Surrogate-model predictions

Q: What does estimated r2SCAN+rVV10 give for Ti(0001)/Mo-terminated Mo2B(001) (remark: this method has passed no lab check, and failed one on pairs that react)?
A: The work of separation W_sep is 5.19 J/m^2.

Task: estimate the estimated r2SCAN+rVV10 result for a film of RuSb2(110) on AgInTe2(110).
Answer: work of separation W_sep 0.6 J/m^2

Task: estimate the estimated r2SCAN+rVV10 result for P-4m2 AlGaAs2(100) [zincblende (110)] on R-3 CaSnF6(01-12).
Answer: work of separation W_sep 0.82 J/m^2

Q: What does estimated r2SCAN+rVV10 give for Cmc21 MoP2(010) on Fm-3m Ni(111)?
A: The work of separation W_sep is 3.01 J/m^2.

Task: estimate the estimated r2SCAN+rVV10 result for Pnma SrHfO3(010) on Pm-3m TlBr(110).
Answer: work of separation W_sep 0.76 J/m^2

Task: estimate the estimated r2SCAN+rVV10 result for a film of V3Si(100) on Bi(01-12).
Answer: work of separation W_sep 2.26 J/m^2

Q: What does estimated r2SCAN+rVV10 give for a film of Sb(01-15) on Ag2BaSnSe4(010) (remark: this method failed a lab check: work of separation)?
A: The work of separation W_sep is 0.32 J/m^2.

Task: estimate the estimated r2SCAN+rVV10 result for Cmcm ZrSi(001) on I-42d AgGaSe2(101) (remark: this method failed a lab check: work of separation).
Answer: work of separation W_sep 1.49 J/m^2